Output of a DFT surrogate for real and hypothetical materials (not calculations)

Ba2Bi7Cl (P21/m); ML-HSE06; predicted Eg 0.00 eV
Na2ZnSiO4 (Pna21); ML-HSE06; predicted Eg 5.11 eV